two-layer V$_2$PdS$_6$ by ML-r2SCAN+rVV10 (remark: this method failed a lab check) -> work of separation 0.368 J/m²
two-layer VRuS$_4$ by ML-r2SCAN+rVV10 (remark: this method failed a lab check) -> work of separation 0.378 J/m²
two-layer CrPS$_3$ by ML-r2SCAN+rVV10 (remark: this method failed a lab check) -> work of separation 0.270 J/m²
bilayer CoCl2 by ML-r2SCAN+rVV10 (remark: this method failed a lab check) -> work of separation 0.207 J/m²
two-layer ZrCl$_2$ by ML-r2SCAN+rVV10 (remark: this method failed a lab check) -> work of separation 0.251 J/m²
bilayer LuBiTe3 by ML-r2SCAN+rVV10 (remark: this method failed a lab check) -> work of separation 0.283 J/m²
two-layer RhSeCl by ML-r2SCAN+rVV10 (remark: this method failed a lab check) -> work of separation 0.276 J/m²
bilayer NbCoTe4 by ML-r2SCAN+rVV10 (remark: this method failed a lab check) -> work of separation 0.365 J/m²
two-layer Co(OH)$_2$ by ML-r2SCAN+rVV10 (remark: this method failed a lab check) -> work of separation 0.621 J/m²
two-layer Bi$_2$Se$_3$ by ML-r2SCAN+rVV10 (remark: this method failed a lab check) -> work of separation 0.287 J/m²
two-layer Ni$_2$SbSe$_2$ by ML-r2SCAN+rVV10 (remark: this method failed a lab check) -> work of separation 0.492 J/m²
bilayer BiCl$_3$ (space group 151) by ML-r2SCAN+rVV10 (remark: this method failed a lab check) -> work of separation 0.192 J/m²
two-layer ThSe$_3$ by ML-r2SCAN+rVV10 (remark: this method failed a lab check) -> work of separation 0.277 J/m²
two-layer Ti$_2$PSe$_2$ by ML-r2SCAN+rVV10 (remark: this method failed a lab check) -> work of separation 0.374 J/m²
bilayer LaOI by ML-r2SCAN+rVV10 (remark: this method failed a lab check) -> work of separation 0.257 J/m²
bilayer Ta3RhSe8 by ML-r2SCAN+rVV10 (remark: this method failed a lab check) -> work of separation 0.342 J/m²
two-layer PuSe$_3$ by ML-r2SCAN+rVV10 (remark: this method failed a lab check) -> work of separation 0.347 J/m²
two-layer Ta$_2$Pd$_3$Te$_5$ by ML-r2SCAN+rVV10 (remark: this method failed a lab check) -> work of separation 0.355 J/m²
two-layer B$_2$S$_2$O$_9$ by ML-r2SCAN+rVV10 (remark: this method failed a lab check) -> work of separation 0.239 J/m²
two-layer NbRuTe$_4$ by ML-r2SCAN+rVV10 (remark: this method failed a lab check) -> work of separation 0.372 J/m²
two-layer Ag$_2$IF(H$_2$O) by ML-r2SCAN+rVV10 (remark: this method failed a lab check) -> work of separation 0.568 J/m²
two-layer CoC$_4$S$_2$H$_4$Cl$_2$ by ML-r2SCAN+rVV10 (remark: this method failed a lab check) -> work of separation 0.244 J/m²
bilayer NbO2I by ML-r2SCAN+rVV10 (remark: this method failed a lab check) -> work of separation 0.267 J/m²
two-layer TiTaTe$_4$ by ML-r2SCAN+rVV10 (remark: this method failed a lab check) -> work of separation 0.362 J/m²